Estimated by a model fitted to DFT

A Zr-on-In substitution adjacent to a P-on-In substitution (Zr_In–P_In) in c-In2O3 was studied in surrogate HSE06, where its pairing energy (positive means attraction) for neutral pair from neutral constituents equals 0.39 eV. Within ML-HSE06, a Se-on-O substitution adjacent to a Ga-on-Al substitution (Se_O–Ga_Al) in theta-Al2O3 is found to have a pairing energy (positive means attraction) for Ga_Al^0 + Se_O^+ -> (Ga_Al-Se_O)^+ of 0.15 eV. Within surrogate HSE06, the H interstitial adjacent to a P-on-N substitution (H_i–P_N) in cubic BN is found to have a pairing energy (positive means attraction) for P_N^0 + H_i^- -> (P_N-H_i)^- of 0.39 eV. Li on Si's site next to interstitial Si in diamond cubic Si (Fd-3m) was studied in surrogate HSE06, where its pairing energy (positive means attraction) for Li_Si^- + Si_i^2+ -> (Li_Si-Si_i)^+ equals 3.98 eV. Nb on Ga's site next to interstitial Cl in zinc-blende GaAs (F-43m) was studied in estimated HSE06 (remark: shallow levels aren't counted), where its (2+/+) level relative to the valence band maximum equals 0.1 eV. Sb migration by the vacancy mechanism in GeO2 (P42/mnm) (rutile, on Ge's site, paired with a vacancy of Ge, charge -3) was studied in estimated HSE06, where its migration barrier equals 3.18 eV. A native O interstitial adjacent to a P-on-Ti substitution (O_i–P_Ti) in rutile (TiO2) was studied in ML-predicted HSE06 (remark: shallow levels aren't counted), where its (3+/2+) level relative to the valence band maximum equals 0.61 eV. A F-on-C substitution adjacent to a Be-on-C substitution (F_C–Be_C) in 4H-SiC was studied in surrogate HSE06, where its pairing energy (positive means attraction) for neutral pair from neutral constituents equals 4.32 eV. A S-on-F substitution adjacent to a Hf-on-Ca substitution (S_F–Hf_Ca) in cubic CaF2 was studied in surrogate HSE06 (remark: shallow levels aren't counted), where its (5+/3+) level's depth below the conduction band minimum equals 7.6 eV. A Ta-on-Be substitution adjacent to a Cd-on-Be substitution (Ta_Be–Cd_Be) in wurtzite BeO was studied in ML-predicted HSE06, where its pairing energy (positive means attraction) for Cd_Be^0 + Ta_Be^- -> (Cd_Be-Ta_Be)^- equals 0.94 eV. A F-on-P substitution adjacent to a B-on-In substitution (F_P–B_In) in zinc-blende InP was studied in estimated HSE06 (remark: shallow levels aren't counted), where its (2+/0) level's depth below the conduction band minimum equals 0.37 eV. B on Al's site next to Sn on Al's site in wurtzite AlN (P63mc) was studied in surrogate HSE06 (remark: shallow levels aren't counted), where its (2+/+) level relative to the valence band maximum equals 0 eV. A native Si interstitial adjacent to the C interstitial (Si_i–C_i) in alpha-quartz SiO2 (P3221) was studied in ML-estimated HSE06, where its pairing energy (positive means attraction) for C_i^2- + Si_i^0 -> (C_i-Si_i)^2- equals 2.71 eV. The Li interstitial adjacent to a Ge-on-Cu substitution (Li_i–Ge_Cu) in Cu2O (Pn-3m) was studied in ML-HSE06, where its pairing energy (positive means attraction) for Fermi energy at the conduction band edge equals 0.61 eV. Within ML-predicted HSE06, the Li interstitial adjacent to the Cu interstitial (Li_i–Cu_i) in beta-Ga2O3 (C2/m) is found to have a pairing energy (positive means attraction) for Fermi energy at mid-gap of -0.11 eV. Within ML-predicted HSE06, a Mg-on-W substitution adjacent to an Al-on-W substitution (Mg_W–Al_W) in 2H-WSe2 is found to have a pairing energy (positive means attraction) for Al_W^- + Mg_W^0 -> (Al_W-Mg_W)^- of 0.82 eV. Ag on La's site next to Lu on La's site in hexagonal La2O3 (P-3m1) was studied in ML-predicted HSE06, where its pairing energy (positive means attraction) for Ag_La^2- + Lu_La^0 -> (Ag_La-Lu_La)^2- equals 0.15 eV. Within ML-predicted HSE06, Ca on Ga's site next to P on Ga's site in wurtzite GaN (P63mc) is found to have a pairing energy (positive means attraction) for neutral pair from neutral constituents of 3.65 eV. A Hf-site vacancy adjacent to a Mg-on-Zr substitution (V_Hf–Mg_Zr) in HfZrO4 (Pc) (an ordered alloy) was studied in surrogate HSE06 (remark: shallow levels aren't counted), where its (2-/3-) level's depth below the conduction band minimum equals 3.54 eV. Within estimated HSE06, a Si-on-Hf substitution adjacent to a Li-on-Hf substitution (Si_Hf–Li_Hf) in monoclinic HfO2 is found to have a pairing energy (positive means attraction) for Li_Hf^3- + Si_Hf^0 -> (Li_Hf-Si_Hf)^3- of 1.01 eV. A Se-on-O substitution adjacent to a S-on-O substitution (Se_O–S_O) in m-ZrO2 was studied in ML-estimated HSE06 (remark: shallow levels aren't counted), where its (6+/4+) level relative to the valence band maximum equals 1.14 eV. Within surrogate HSE06, a vacancy of Ga next to interstitial Fe in CuAu-I ordered InGaAs2 (P-4m2) (an ordered alloy) is found to have a pairing energy (positive means attraction) for Fermi energy at mid-gap of 1.52 eV. Within ML-predicted HSE06, the Be interstitial adjacent to a Te-site vacancy (Be_i–V_Te) in zinc-blende CdTe (remark: shallow levels aren't counted) is found to have a (4+/2+) level relative to the valence band maximum of 0.12 eV. Within ML-estimated r²SCAN, interstitial Ge (Ge_i) diffusion in LaAlO3 (R-3c) (rhombohedral, 4+ charge state) is found to have a migration barrier of 1.78 eV.